1. Ca2Hf4InGe3 (P-4m2): ML-r2SCAN interband part of Im ε(ω) at a photon energy of 1.25 eV 19.7
2. Rh$_{3}$O (Pnma, orthorhombic): ML-r2SCAN interband part of Im ε(ω) at a photon energy of 1.25 eV 49.7
3. OsGe$_{2}$ (C2/m, monoclinic): ML-r2SCAN interband part of Im ε(ω) at a photon energy of 1.25 eV 6.8
4. BaMgZnTa2 (I-4m2): ML-r2SCAN interband part of Im ε(ω) at a photon energy of 1.25 eV 25.8
5. Zn$_{4}$Cu$_{8}$Mg (I4/mmm, tetragonal): ML-r2SCAN interband part of Im ε(ω) at a photon energy of 1.25 eV 25.2
6. Ga$_{8}$Ni (I4/mmm, tetragonal): ML-r2SCAN interband part of Im ε(ω) at a photon energy of 1.25 eV 60
7. Al$_{5}$Mn$_{24}$ (P4/nmm, tetragonal): ML-r2SCAN interband part of Im ε(ω) at a photon energy of 1.25 eV 26.8
8. InCu$_{5}$Ca (Pnnm, orthorhombic): ML-r2SCAN interband part of Im ε(ω) at a photon energy of 1.25 eV 25.2
9. Mn$_{4}$Zn$_{3}$GdS$_{12}$ (Im$\bar{3}$, cubic): ML-r2SCAN+U interband part of Im ε(ω) at a photon energy of 1.25 eV 4.80
10. In$_{6}$PdSr (P4/mmm, tetragonal): ML-r2SCAN+rVV10 interband part of Im ε(ω) at a photon energy of 1.25 eV 23.0
11. LaCaY$_{2}$S$_{4}$ (P2/m, monoclinic): ML-r2SCAN+rVV10 interband part of Im ε(ω) at a photon energy of 1.25 eV 2.54
12. AlGa$_{3}$Mg$_{2}$ (P$\bar{4}$m2, tetragonal): ML-r2SCAN interband part of Im ε(ω) at a photon energy of 1.25 eV 31.1